Ge₄₀Sb₃₅S₂₅ glass by ML-r2SCAN+rVV10 (remark: a learned potential made the glass) → modulus of elasticity in tension 41.0 GPa
Ta₂O₅-Nb₂O₅-Bi₂O₃ glass (28 mol% Nb₂O₅ and 28 mol% Bi₂O₃, balance Ta₂O₅) by ML-r2SCAN+rVV10 (remark: a learned potential made the glass) → modulus of elasticity in tension 70 GPa
Si₀.₉₁B₀.₀₉O₁.₁N₀.₅₇ glass by ML-r2SCAN+rVV10 (remark: a learned potential made the glass) → modulus of elasticity in tension 115 GPa
glassy Ag₇₉Ge₁₄In₇ by ML-r2SCAN+rVV10 (remark: a learned potential made the glass) → modulus of elasticity in tension 55 GPa
ZnO-doped SiO₂ glass (19 mol% ZnO) by ML-r2SCAN+rVV10 (remark: a learned potential made the glass) → modulus of elasticity in tension 61 GPa
Hf₀.₆₉Zr₀.₁₈Ti₀.₁₃O₂ glass by ML-r2SCAN+rVV10 (remark: a learned potential made the glass) → modulus of elasticity in tension 145 GPa
ZrO₂-SiO₂-Ta₂O₅ glass (38.4 mol% SiO₂ and 16.3 mol% Ta₂O₅, balance ZrO₂) by ML-r2SCAN+rVV10 (remark: a learned potential made the glass) → modulus of elasticity in tension 90 GPa
Y₀.₈Si₀.₂O₀.₆₄N₀.₆₄ glass by ML-r2SCAN+rVV10 (remark: a learned potential made the glass) → modulus of elasticity in tension 115 GPa
Y₀.₅₈Lu₀.₄₂O₁.₅ glass by ML-r2SCAN+rVV10 (remark: a learned potential made the glass) → modulus of elasticity in tension 112 GPa
amorphous Zr63Ba21Hf11Sc5 oxide by ML-r2SCAN+rVV10 (remark: a learned potential made the glass) → modulus of elasticity in tension 102 GPa
amorphous Hf54Lu46 oxide by ML-r2SCAN+rVV10 (remark: a learned potential made the glass) → modulus of elasticity in tension 136 GPa
BaO-Al₂O₃-SiO₂ glass (22.9 mol% SiO₂ and 20.5 mol% Al₂O₃, balance BaO) by ML-r2SCAN+rVV10 (remark: a learned potential made the glass) → modulus of elasticity in tension 57 GPa